Estimated by a model fitted to DFT

Q: What does ML-predicted r²SCAN+rVV10 give for Ti<sub>3</sub>AlN(110) deposited on Ag<sub>2</sub>F(01-11)?
A: The work of separation W<sub>sep</sub> is 3.7 J m⁻².

Q: What does ML-predicted r²SCAN+rVV10 give for NbGe<sub>2</sub>(10-11) deposited on Mo<sub>5</sub>Si<sub>3</sub>(101)?
A: The work of separation W<sub>sep</sub> is 3.2 J m⁻².

Q: What does ML-predicted r²SCAN+rVV10 give for ThO<sub>2</sub>(110) deposited on SrS(100)?
A: The work of separation W<sub>sep</sub> is 0.6 J m⁻².

Q: What does ML-predicted r²SCAN+rVV10 give for Na<sub>2</sub>Se(111) deposited on Li<sub>2</sub>CeP<sub>2</sub>(0001)?
A: The work of separation W<sub>sep</sub> is 0.4 J m⁻².

Q: What does ML-predicted r²SCAN+rVV10 give for Pmn21 Cu2HgSiSe4(010) on R-3m RbTmS2(0001)?
A: The work of separation W<sub>sep</sub> is 0.3 J m⁻².

Task: estimate the ML-predicted r²SCAN+rVV10 result for PrMg<sub>2</sub>(110) deposited on NiGe(101).
Answer: work of separation W<sub>sep</sub> 2.6 J m⁻²

Task: estimate the ML-predicted r²SCAN+rVV10 result for TiGa<sub>3</sub>(101) deposited on BaAg<sub>2</sub>(011).
Answer: work of separation W<sub>sep</sub> 1.6 J m⁻²

Q: What does ML-predicted r²SCAN+rVV10 give for V<sub>3</sub>Ge(110) deposited on NaCl(100) (remark: this method failed a lab check: work of separation)?
A: The work of separation W<sub>sep</sub> is 0.8 J m⁻².

Task: estimate the ML-predicted r²SCAN+rVV10 result for TiH<sub>2</sub>(101) deposited on CaCrO<sub>4</sub>(110) (remark: this method failed a lab check: work of separation).
Answer: work of separation W<sub>sep</sub> 1.2 J m⁻²

Q: What does ML-predicted r²SCAN+rVV10 give for LaS(100) deposited on PdTe(10-10)?
A: The work of separation W<sub>sep</sub> is 1.5 J m⁻².

Task: estimate the ML-predicted r²SCAN+rVV10 result for P212121 GeF2(101) on R-3m Ba3Nb2O8(0001).
Answer: work of separation W<sub>sep</sub> 0.8 J m⁻²

Q: What does ML-predicted r²SCAN+rVV10 give for Bi(0001) deposited on Pt(110)?
A: The work of separation W<sub>sep</sub> is 2.6 J m⁻².

Q: What does ML-predicted r²SCAN+rVV10 give for Tm(10-10) deposited on NbIr<sub>3</sub>(110)?
A: The work of separation W<sub>sep</sub> is 5 J m⁻².

Q: What does ML-predicted r²SCAN+rVV10 give for Fm-3m ScSb(100) on P4/nmm LaOCl(001) (remark: this method failed a lab check: work of separation)?
A: The work of separation W<sub>sep</sub> is 0.8 J m⁻².

Q: What does ML-predicted r²SCAN+rVV10 give for Sr(111) on V-ended V3Si(111) (A15 structure) (remark: this method has passed no lab check, and failed one on pairs that react)?
A: The work of separation W<sub>sep</sub> is 1.7 J m⁻².

Task: estimate the ML-predicted r²SCAN+rVV10 result for Pm-3n Mo3Si(111) on P63/mmc Hf2S(0001).
Answer: work of separation W<sub>sep</sub> 4.8 J m⁻²

Q: What does ML-predicted r²SCAN+rVV10 give for Pt<sub>2</sub>Si(101) deposited on SrAl<sub>4</sub>O<sub>7</sub>(100) (remark: this method failed a lab check: work of separation)?
A: The work of separation W<sub>sep</sub> is 0.8 J m⁻².

Q: What does ML-predicted r²SCAN+rVV10 give for C2/m TaSb2(20-1) on P63/mmc Tm(10-10)?
A: The work of separation W<sub>sep</sub> is 2.6 J m⁻².

Q: What does ML-predicted r²SCAN+rVV10 give for Zr(0001) deposited on HfMo<sub>2</sub>(100)?
A: The work of separation W<sub>sep</sub> is 4.4 J m⁻².

Task: estimate the ML-predicted r²SCAN+rVV10 result for GaP(111)B deposited on CuPN<sub>2</sub>(100).
Answer: work of separation W<sub>sep</sub> 2 J m⁻²

Task: estimate the ML-predicted r²SCAN+rVV10 result for IrSi(010) deposited on NiB(010).
Answer: work of separation W<sub>sep</sub> 3 J m⁻²

Task: estimate the ML-predicted r²SCAN+rVV10 result for R-3m SnSb2Te4(0001) on R-3m AgScO2(0001).
Answer: work of separation W<sub>sep</sub> 1 J m⁻²

Q: What does ML-predicted r²SCAN+rVV10 give for Pd(100) deposited on PdCoO<sub>2</sub>(0001)?
A: The work of separation W<sub>sep</sub> is 4 J m⁻².

Q: What does ML-predicted r²SCAN+rVV10 give for TmIn<sub>3</sub>(111) deposited on Sm(0001)?
A: The work of separation W<sub>sep</sub> is 2.2 J m⁻².